Estimated by a model fitted to DFT

## monoclinic ZrO2 (P21/c), Na on Zr's site next to Ti on Zr's site
ML-estimated HSE06 results
binding energy of the complex (Na_Zr¹⁺ + Ti_Zr⁰ ⇌ (Na_Zr-Ti_Zr)¹⁺, positive if bound): 0.4 eV

## α-quartz SiO2, Cd_i diffusion, q=+2
ML-predicted r2SCAN results
migration barrier: 0.15 eV

## InGaZnO4 (P2/m), Ag on In's site next to interstitial F, an ordered alloy
ML-HSE06 results
binding energy of the complex (Fermi level in the middle of the gap, positive if bound): 0.18 eV

## m-HfO2, defect pair of iron at the hafnium position and niobium at the hafnium position
estimated HSE06 results
binding energy of the complex (neutral pair from neutral constituents, positive if bound): 2.94 eV

## sapphire (Al2O3), defect pair of bromine at the oxygen position and gallium at the aluminum position
ML-HSE06 results
binding energy of the complex (Br_O²⁺ + Ga_Al⁰ ⇌ (Br_O-Ga_Al)²⁺, positive if bound): 0.22 eV

## zinc-blende GaAs (F-43m), Hf on Ga's site next to Sn on Ga's site
ML-estimated HSE06 results
binding energy of the complex (neutral pair from neutral constituents, positive if bound): -0.26 eV

## cubic Y2O3 (Ia-3, cubic), defect pair of zirconium at the yttrium position and vanadium in an interstitial position
estimated HSE06 results
binding energy of the complex (Fermi level in the middle of the gap, positive if bound): -0.34 eV

## 4H-SiC, defect pair of oxygen at the carbon position and tungsten at the carbon position
ML-predicted HSE06 results
binding energy of the complex (O_C²⁺ + W_C²⁺ ⇌ (O_C-W_C)⁴⁺, positive if bound): -1.44 eV

## beta-Ga2O3 (C2/m), Al on Ga's site next to Mo on Ga's site
ML-predicted HSE06 results
binding energy of the complex (Al_Ga⁰ + Mo_Ga²⁺ ⇌ (Al_Ga-Mo_Ga)²⁺, positive if bound): -0.04 eV

## h-BN (P63/mmc, hexagonal), defect pair of the boron self-interstitial and fluorine in an interstitial position
ML-HSE06 results
binding energy of the complex (neutral pair from neutral constituents, positive if bound): 5.5 eV

## rhombohedral LaAlO3, defect pair of a lanthanum vacancy and sodium in an interstitial position
ML-estimated HSE06 results
binding energy of the complex (Fermi level at the valence band maximum, positive if bound): 1.24 eV

## hexagonal La2O3, Ta_i diffusion, q=+5
ML-estimated r2SCAN results
migration barrier: 1.83 eV

## zinc-blende SiGe (F-43m), Sc on Si's site next to a vacancy of Si, an ordered alloy
ML-predicted HSE06 results
binding energy of the complex (Sc_Si¹⁻ + V_Si⁰ ⇌ (Sc_Si-V_Si)¹⁻, positive if bound): 0.37 eV

## sinoite (Si2N2O), defect pair of sulfur at the nitrogen position and hydrogen in an interstitial position
estimated HSE06 results
binding energy of the complex (Fermi level at the conduction band minimum, positive if bound): -0.33 eV

## bcc Mo, V_Mo-mediated H_Mo diffusion
ML-r2SCAN results
migration barrier: 0.95 eV

## alpha-GaN, defect pair of indium at the gallium position and niobium at the gallium position
ML-estimated HSE06 results
binding energy of the complex (In_Ga⁰ + Nb_Ga²⁺ ⇌ (In_Ga-Nb_Ga)²⁺, positive if bound): 0.09 eV

## MgO (Fm-3m), Fe migration by the vacancy mechanism, rock-salt, on Mg's site, paired with a vacancy of Mg, charge 0
surrogate HSE06 results
migration barrier: 2.46 eV

## wurtzite BeO (P63mc), Cl on O's site next to Ti on Be's site
ML-HSE06 results
binding energy of the complex (Cl_O¹⁻ + Ti_Be¹⁻ ⇌ (Cl_O-Ti_Be)²⁻, positive if bound): 2.63 eV

## ZB InP, defect pair of nitrogen at the phosphorus position and tin at the indium position
surrogate HSE06 results
binding energy of the complex (N_P⁰ + Sn_In¹⁺ + e⁻ ⇌ (N_P-Sn_In)⁰, positive if bound): 0 eV

## CaF2 (Fm-3m), O on F's site next to interstitial Mn
estimated HSE06 results
remark: shallow levels aren't counted
(1+/0) CTL above the VBM: 5.21 eV

## anatase TiO2 (I41/amd, tetragonal), defect pair of lanthanum at the titanium position and phosphorus at the oxygen position
ML-HSE06 results
binding energy of the complex (La_Ti¹⁻ + P_O¹⁻ ⇌ (La_Ti-P_O)²⁻, positive if bound): -0.34 eV

## diamond-cubic C, Pd_i diffusion, q=+2
ML-predicted r2SCAN results
migration barrier: 3.3 eV

## α-Ge, defect pair of chlorine at a substitutional site and iron in an interstitial position
ML-estimated HSE06 results
binding energy of the complex (Cl_Ge¹⁺ + Fe_i¹⁺ ⇌ (Cl_Ge-Fe_i)²⁺, positive if bound): 0.67 eV

## wurtzite ZnO (P63mc, hexagonal), defect pair of boron at the zinc position and manganese in an interstitial position
surrogate HSE06 results
remark: shallow levels aren't counted
(4+/3+) CTL above the VBM: 0.38 eV